Provenance: each value below was estimated by a machine-learned model emulating the named method, and none was calculated or measured. Some random noise has been added.

For the segregation energy (energy change on moving the dopant from inside the semiconductor to its most stable interface site) for an interface between YGe (CrB type) and Si(001) containing interstitial Li (remark: an idealized interface), the ML-estimated r2SCAN value is -0.7 eV.
The ML-estimated r2SCAN prediction for the relaxed work of separation (cost per unit area of detaching the film, with the impurity on the more favourable face) of the Sb(0001)-on-β-gallia-type Al2O3(100) interface carrying 2.0e14 Cl atoms per square centimetre (remark: not checked against measurements) is 0.1 J/m2.
Next is the interface between Ru(0001) and Zr-ended aluminium diboride-type ZrB2(0001) containing 6.4 atoms/nm² of P (remark: not checked against measurements), where ML-estimated r2SCAN puts the relaxed film-substrate work of separation at about 2.8 J/m².
Our ML-estimated r2SCAN+rVV10 estimate of the relaxed separation energy per unit area for an interface holding 13.5 atoms/nm² of Si between CuPd(110) and PdCoO2(01-12) (delafossite structure) (remark: this method has passed no lab check, and failed one on pairs that react) is 2.87 J/m2.
ML-estimated r2SCAN puts the segregation energy for a single Cl interstitial at an interface site in the TiB2/Si(111) stack (remark: an idealized interface) at -1.61 eV.
What does ML-estimated r2SCAN give for the minimum segregation energy (interface minus semiconductor interior, at the most favourable site) of the Sn_Si substitutional defect in the interfacial region of YH2 (relaxed from COD 9009050)/Si(001) (remark: an idealized interface)? 0.18 eV.
Density functional theory with ML-estimated r2SCAN puts the work of separation (relaxed, with the impurity staying on whichever surface gives the lower energy) for La(111)/anti-rutile-type Ti2N(101) with Zr at a coverage of 1.11 ML between film and substrate (remark: not checked against measurements) at about 1.9 J/m².
Within ML-estimated r2SCAN+rVV10, the separation energy per unit area (after relaxation, impurity kept on the side that minimizes the energy) for the interface between Sn(100) and W-ended W2B(001) (CuAl2 structure) containing 9.7 N atoms per square nanometre (remark: this method has passed no lab check, and failed one on pairs that react) comes to 1.31 J/m².
With the ML-estimated HSE06 functional, the binding energy (energy released when two neutral defects form a neutral pair) for the nearest-neighbour pair of Na on a host lattice site and interstitial O in silicon works out to 1.7 eV.
Going by ML-estimated r2SCAN, the segregation energy per atom (most stable interface position minus a position inside the semiconductor) for substitutional Bi at the plane of contact between ErAu and Si(111) (remark: an idealized interface) should be -1.1 eV.
The ML-estimated HSE06 neutral binding energy (referenced to the two isolated neutral defects, positive if pairing is favoured) for the nearest-neighbour pair of interstitial C and an extra Ru atom between lattice sites in BAs is 2.4 eV.
Density functional theory with ML-estimated r2SCAN puts the segregation energy (energy change on moving the dopant from inside the semiconductor to its most stable interface site) for the ScPd2Ga (relaxed from COD 1523491)/Si(001) interface with Au at an interstitial site (remark: an idealized interface) at -1.6 eV.
